Estimated by a model fitted to DFT

LaMg(110) with an YSi(010) overlayer by ML-r2SCAN+rVV10 -> work of separation (WoS) 1.5 J m-2